Neural-network predictions

crystal; theory; remark; result
tetragonal Cu2CdSnS4 (001)/SnSe (100) [Pnma] junction; ML-r2SCAN+rVV10 with HSE06 band edges; -; valence band step from SnSe to Cu2CdSnS4 -0.39 eV
Cmcm Sr3Sn2O7(001) on Fddd Sc2Se3(001); ML-r2SCAN+rVV10 with HSE06 band edges; -; valence band step from Sc2Se3 to Sr3Sn2O7 -2.47 eV
R-3 MnTiO3(01-12) on I-42d CuInSe2(101); ML-r2SCAN+rVV10 with HSE06 band edges; -; valence band step from CuInSe2 to MnTiO3 -1.18 eV
orthorhombic GeF2 (100)/orthorhombic Ag3PS4 (010) junction; ML-r2SCAN+rVV10 with HSE06 band edges; -; valence band step from Ag3PS4 to GeF2 -1.26 eV
tetragonal CaMoO4 (001)/rhombohedral MgPSe3 (0001) junction; ML-r2SCAN+rVV10 with HSE06 band edges; -; valence band step from MgPSe3 to CaMoO4 -1.80 eV
rhombohedral MoS2 (0001)/rhombohedral RbErO2 (0001) junction; ML-r2SCAN+rVV10 with HSE06 band edges; 4f levels left out; valence band step from RbErO2 to MoS2 -0.31 eV
Fd-3m MgRh2O4(111) on P63/mmc Al5C3N(0001); ML-r2SCAN+rVV10 with HSE06 band edges; -; valence band step from Al5C3N to MgRh2O4 -0.82 eV
R-3m KTbS2(0001) on R-3 ZnGeO3(0001); ML-r2SCAN+rVV10 with HSE06 band edges; 4f levels left out; valence band step from ZnGeO3 to KTbS2 2.50 eV
tetragonal ZnF2 (100)/hexagonal WS2 (0001) junction; ML-r2SCAN+rVV10 with HSE06 band edges; -; valence band step from WS2 to ZnF2 -4.70 eV
cubic CaO (100)/α-Cr2O3 (0001) junction; ML-r2SCAN+rVV10 with HSE06 band edges; -; valence band step from Cr2O3 to CaO -0.10 eV
rhombohedral Ba2PCl (0001)/cubic CaO (100) junction; ML-r2SCAN+rVV10 with HSE06 band edges; -; valence band step from CaO to Ba2PCl 0.90 eV
rhombohedral ZnSnO3 (11-20)/hexagonal AlN (11-20) junction; ML-r2SCAN+rVV10 with HSE06 band edges; -; valence band step from AlN to ZnSnO3 -0.52 eV
rhombohedral LaAlO3 (11-20)/rock-salt LiH (100) junction; ML-r2SCAN+rVV10 with HSE06 band edges; -; valence band step from LiH to LaAlO3 -2.10 eV
cubic C (100)/zinc-blende ZnTe (110) junction; ML-r2SCAN+rVV10 with HSE06 band edges; -; valence band step from ZnTe to C -0.14 eV
cubic GaP (110)/cubic ErNiSb (110) junction; ML-r2SCAN+rVV10 with HSE06 band edges; 4f levels left out; valence band step from ErNiSb to GaP -0.75 eV
monoclinic HgCdO2 (100)/cubic CdTe (100) junction; ML-r2SCAN+rVV10 with HSE06 band edges; -; valence band step from CdTe to HgCdO2 -1.23 eV
cubic BaF2 (111)/NiSe (100) [Fm-3m] junction; ML-r2SCAN+rVV10 with HSE06 band edges; -; valence band step from NiSe to BaF2 -4.47 eV
I4/mmm Na4OI2(001) on Cmcm BaPdS2(110); ML-r2SCAN+rVV10 with HSE06 band edges; -; valence band step from BaPdS2 to Na4OI2 -1.02 eV
orthorhombic Na2PtO2 (011)/cubic ZnAl2O4 (110) junction; ML-r2SCAN+rVV10 with HSE06 band edges; -; valence band step from ZnAl2O4 to Na2PtO2 2.56 eV
tetragonal Cu2ZnGeSe4 (001)/cubic InP (110) junction, coincidence cell 2; ML-r2SCAN+rVV10 with HSE06 band edges; -; valence band step from InP to Cu2ZnGeSe4 0.50 eV
hexagonal BeO (10-10)/tetragonal BaTiO3 (100) junction; ML-r2SCAN+rVV10 with HSE06 band edges; -; valence band step from BaTiO3 to BeO -0.56 eV
cubic RuSi (110)/rhombohedral La4Ti3O12 (0001) junction; ML-r2SCAN+rVV10 with HSE06 band edges; -; valence band step from La4Ti3O12 to RuSi 3.57 eV
P312 SrGeTeO6(0001) on Pnma CaH2(100); ML-r2SCAN+rVV10 with HSE06 band edges; -; valence band step from CaH2 to SrGeTeO6 -1.28 eV
Fd-3m CoCr2O4(100) on R-3m NaYS2(10-14), fit 2; ML-r2SCAN+rVV10 with HSE06 band edges; -; valence band step from NaYS2 to CoCr2O4 -0.27 eV